Task: estimate the ML-DFT (r2SCAN) result for LaRhPtAl2 in P4/nmm.
Answer: Drude plasma energy ħΩ_p 3.9 eV

Task: estimate the ML-DFT (r2SCAN) result for tetragonal Zr6CON in P42nm.
Answer: Drude plasma energy ħΩ_p 3.1 eV

Task: estimate the ML-DFT (r2SCAN) result for orthorhombic Sc4MgRh5 in Pnma.
Answer: Drude plasma energy ħΩ_p 4.2 eV

Task: estimate the ML-r²SCAN+rVV10 result for Ba5RhTe2 in Pbam.
Answer: Drude plasma energy ħΩ_p 1.3 eV

Q: What does ML-DFT (r2SCAN) give for rhombohedral Li5CuAl2 in R3m?
A: The Drude plasma energy ħΩ_p is 6.3 eV.

Q: What does ML-DFT (r2SCAN) give for tetragonal TiMn2Al5 in P4/mmm?
A: The Drude plasma energy ħΩ_p is 3.4 eV.

Task: estimate the ML-DFT (r2SCAN) result for orthorhombic La2RhGa3 in Fmmm.
Answer: Drude plasma energy ħΩ_p 3.0 eV

Q: What does ML-DFT (r2SCAN) give for monoclinic HfTiSiNi3 in Pm?
A: The Drude plasma energy ħΩ_p is 2.4 eV.

Task: estimate the ML-DFT (r2SCAN) result for orthorhombic Nb7V7CuMo8Ru2 in Amm2.
Answer: Drude plasma energy ħΩ_p 4.5 eV

Task: estimate the ML-DFT (r2SCAN) result for monoclinic Ca2LiIn3 in Cm.
Answer: Drude plasma energy ħΩ_p 3.4 eV

Q: What does ML-DFT (r2SCAN) give for monoclinic BaMg3Al2 in C2/m?
A: The Drude plasma energy ħΩ_p is 3.2 eV.

Task: estimate the ML-DFT (r2SCAN) result for tetragonal Ta3CuNi8RuPt4 in I-4.
Answer: Drude plasma energy ħΩ_p 2.5 eV